ML estimates for possibly hypothetical materials (not simulated directly):

barium magnesium vanadium oxide (BaMgV2O7) (Pnma), Mg–V antisite pair, charge: 0
functional: ML-r2SCAN
antisite pair formation energy (nearby sites): 3.00 eV

C3H8NNaO6S (P21/c), C and H on each other's sites, charge: 0
functional: ML-r2SCAN
antisite pair formation energy (nearby sites): 1.08 eV

Mg2SbO2(AsO4) (Cmc21), Sb–Mg antisite pair, charge: 0
functional: ML-r2SCAN
antisite pair formation energy (nearby sites): 1.89 eV

intermetallic ZnGaFe4Ir (Pbam), Zn–Fe antisite pair, charge: 0
functional: ML-r2SCAN
antisite pair formation energy (nearby sites): 0.06 eV

Ta2Pt2Se3SN (Cmc21), N–S antisite pair, charge: 0
functional: ML-r2SCAN
antisite pair formation energy (nearby sites): 2.19 eV

Heusler Co2TaAl, Al–Ta antisite pair, charge: 0
functional: ML-r2SCAN
antisite pair formation energy (nearby sites): 1.86 eV

intermetallic Ca2LaMg9 (R-3m), Ca–Mg antisite pair, charge: 0
functional: ML-r2SCAN
antisite pair formation energy (nearby sites): 0.62 eV

MgGe2O5 (C2/c), Mg–Ge antisite pair, charge: 0
functional: ML-r2SCAN
antisite pair formation energy (nearby sites): 1.43 eV

K2LiErSiO5 (P21/c), K–Si antisite pair, charge: 0
functional: ML-r2SCAN+U
antisite pair formation energy (nearby sites): 5.23 eV

copper tin telluride (Cu4SnTe4) (C2/m), Cu–Sn antisite pair, charge: 0
functional: ML-r2SCAN
antisite pair formation energy (nearby sites): 1.07 eV

rubidium zinc antimonide (RbZnSb) (P4/nmm), Zn–Rb antisite pair, charge: 0
functional: ML-r2SCAN
antisite pair formation energy (nearby sites): 2.68 eV

strontium phosphide (Sr5P3) (P63/mcm), P–Sr antisite pair, charge: 0
functional: ML-r2SCAN+rVV10
antisite pair formation energy (nearby sites): 5.24 eV

magnesium cadmium oxide (MgCd3O4) (Pmn21), Mg–Cd antisite pair, charge: 0
functional: ML-r2SCAN
antisite pair formation energy (nearby sites): 0.01 eV

intermetallic Cu3In (Pm-3m), Cu–In antisite pair, charge: 0
functional: ML-r2SCAN
antisite pair formation energy (nearby sites): 0.56 eV

yttrium niobium oxide (YNb3O6) (C2/m), O–Nb antisite pair, charge: 0
functional: ML-r2SCAN
antisite pair formation energy (nearby sites): 8.19 eV

manganese aluminum germanide (Mn4AlGe) (Amm2), Mn–Al antisite pair, charge: 0
functional: ML-r2SCAN
antisite pair formation energy (nearby sites): 0.58 eV

La2SiTe5 (P21/c), La and Si on each other's sites, charge: 0
functional: ML-r2SCAN
antisite pair formation energy (nearby sites): 3.09 eV

lanthanum nickel iridium oxide (La2NiIrO6) (P21/c), Ni–Ir antisite pair, charge: 0
functional: ML-r2SCAN+U
antisite pair formation energy (nearby sites): 0.61 eV

LaBr2F (I4cm), La and Br on each other's sites, charge: 0
functional: ML-r2SCAN
antisite pair formation energy (nearby sites): 8.11 eV

Zn4TeS3 (R3m), Te–Zn antisite pair, charge: 0
functional: ML-r2SCAN+rVV10
antisite pair formation energy (nearby sites): 4.55 eV

intermetallic Ba6Ga2In (Immm), Ga–In antisite pair, charge: 0
functional: ML-r2SCAN
antisite pair formation energy (nearby sites): 0.10 eV

intermetallic Zn2ZrAg6 (P6/mmm), Zn–Zr antisite pair, charge: 0
functional: ML-r2SCAN
antisite pair formation energy (nearby sites): 0.81 eV

intermetallic La2Cu3Ga2 (C2/m), Cu–Ga antisite pair, charge: 0
functional: ML-r2SCAN
antisite pair formation energy (nearby sites): 0.08 eV

chromium gallium boride (Cr4GaB6) (Cmmm), Ga–Cr antisite pair, charge: 0
functional: ML-r2SCAN
antisite pair formation energy (nearby sites): 2.69 eV

HfSiO4 (P3121), Hf and Si on each other's sites, charge: 0
functional: ML-r2SCAN
antisite pair formation energy (nearby sites): 2.93 eV

intermetallic Zr4VPd (C2/m), Pd–V antisite pair, charge: 0
functional: ML-r2SCAN
antisite pair formation energy (nearby sites): 0.26 eV

calcium zirconium hexafluoride (Fm-3m), Ca–Zr antisite pair, charge: 0
functional: ML-r2SCAN
antisite pair formation energy (nearby sites): 2.63 eV

lithium zinc phosphide (Li10ZnP4) (P-43m), Zn–Li antisite pair, charge: 0
functional: ML-r2SCAN
antisite pair formation energy (nearby sites): 0.54 eV

Sr6Mg5Ag6 (P-1), Ag and Mg on each other's sites, charge: 0
functional: ML-r2SCAN
antisite pair formation energy (nearby sites): 0.26 eV

indium copper oxide (In2CuO4) (Cmce), Cu–In antisite pair, charge: 0
functional: ML-r2SCAN
antisite pair formation energy (nearby sites): 1.08 eV

intermetallic IrY3 (Pm-3m), Y–Ir antisite pair, charge: 0
functional: ML-r2SCAN
antisite pair formation energy (nearby sites): 3.25 eV

barium palladium scandium oxide (Ba3PdSc2O7) (P4/mmm), Pd–Sc antisite pair, charge: 0
functional: ML-r2SCAN
antisite pair formation energy (nearby sites): 1.65 eV